Task: estimate the ML-r2SCAN+rVV10 result for K₂LaAcSe₄ [No. 10].
Answer: hole effective mass mp* 1.31 m0

Task: estimate the ML-r2SCAN+U result for MoTeO₆ [No. 15].
Answer: hole effective mass mp* 3.2 m0